Surrogate-model predictions (not calculations)

Crystal & Method & Remark & Static dielectric constant \\
\hline
melt-quenched amorphous Zr$_{0.41}$Hf$_{0.3}$Nb$_{0.17}$Ti$_{0.12}$O$_{2.085}$ & ML-r²SCAN & a learned potential made the glass & 22.5 \\